AgCrTe2 (RT): ML-estimated band gap = 0.06 eV
As for Ni2GeH2O5, its ML-estimated formation enthalpy is -1.43 eV/at..
LaYbSSeO; ML-estimated Debye θ; 255 K
fwiw the ML-estimated highest phonon frequency of CaMoN2O is 830 cm⁻¹